Estimates for ideal, clean interfaces

P6/mmm YCu5(0001) on P3121 GeO2(10-10)
functional: estimated r2SCAN+rVV10
remark: this method failed a lab check: work of separation
ideal work of separation: 3.15 J m-2

Pnma SrCaSi(001) on I4/mmm Tb2O2Te(102)
functional: estimated r2SCAN+rVV10
ideal work of separation: 0.87 J m-2

rhombohedral perovskite-structured LaAlO3(10−10)/Zn(0001) interface
functional: estimated r2SCAN+rVV10
remark: this method failed a lab check: a work of adhesion's change between two substrates
ideal work of separation: 0.67 J m-2

cubic Fe(110)/cubic Pd3Sn(100) junction
functional: estimated r2SCAN+rVV10
ideal work of separation: 3.87 J m-2

Pm-3m CoAl(110) on R-3c LaCuO3(10-14)
functional: estimated r2SCAN+rVV10
ideal work of separation: 3.92 J m-2

hexagonal Nb3S4(10-10)/tetragonal Y2BiO2(101) junction
functional: estimated r2SCAN+rVV10
ideal work of separation: 1.35 J m-2

orthorhombic Ag2SeO4(011)/tetragonal MnF2(100) junction
functional: estimated r2SCAN+rVV10
ideal work of separation: 0.62 J m-2

Pm-3m VTc(100) on P63/mmc Mg(10-10)
functional: estimated r2SCAN+rVV10
ideal work of separation: 3.11 J m-2

orthorhombic CaAg(010)/cubic NdPdBi(110) junction
functional: estimated r2SCAN+rVV10
remark: this method failed a lab check: work of separation
ideal work of separation: 1.37 J m-2

Co2Si-structured Ni2Si(101)/La(111) interface
functional: estimated r2SCAN+rVV10
remark: this method has passed no lab check, and failed one on pairs that react
ideal work of separation: 3.22 J m-2

cubic Fe4N(111)/cubic NdHg(100) junction
functional: estimated r2SCAN+rVV10
ideal work of separation: 3.2 J m-2

Cmcm Fe3Al2Si4(001) on I41/amd Mg2NF(101)
functional: estimated r2SCAN+rVV10
remark: this method failed a lab check: work of separation
ideal work of separation: 1.47 J m-2

orthorhombic perovskite-structured YAlO3(100)/Fe(110) interface
functional: estimated r2SCAN+rVV10
remark: this method failed a lab check: a work of adhesion's change between two substrates
ideal work of separation: 1.75 J m-2

cubic Co2MnSn(111)/monoclinic TaTe2(20-1) junction
functional: estimated r2SCAN+rVV10
ideal work of separation: 1.8 J m-2

cubic Al(100)/rhombohedral Pt3Te4(0001) junction
functional: estimated r2SCAN+rVV10
ideal work of separation: 0.84 J m-2

hexagonal V2AlC(0001)/rhombohedral BaGeF6(01-12) junction
functional: estimated r2SCAN+rVV10
remark: this method failed a lab check: work of separation
ideal work of separation: 1.3 J m-2